| Formula | Symmetry | Theory | Predicted least direct gap slope with log volume [eV] |
|---|---|---|---|
| Ca$_{2}$BiVS$_{6}$ | Cmc2$_{1}$ | ML-r2SCAN | 1.50 |
| Fr$_{2}$TiF$_{6}$ | P$\bar{3}$m1 | ML-r2SCAN | -0.16 |
| Cu$_{2}$NiTiO$_{5}$ | C2/m | ML-r2SCAN+U | 1.09 |
| Sr$_{9}$Hf$_{3}$Al$_{4}$Ga$_{2}$O$_{24}$ | Imm2 | ML-r2SCAN | -3.82 |
| K$_{2}$(N$_{3}$)I | P4/mbm | ML-r2SCAN+rVV10 | -1.93 |
| LuHf2Sc3S16 | C2 | ML-r2SCAN+rVV10 | 1.55 |
| Rb$_{2}$Gd$_{2}$(SeO$_{3}$)$_{3}$F$_{2}$ | Cm | ML-r2SCAN | -0.55 |
| C$_{2}$H$_{8}$Cl$_{3}$CuNO | P$\bar{1}$ | ML-r2SCAN+rVV10 | 0.53 |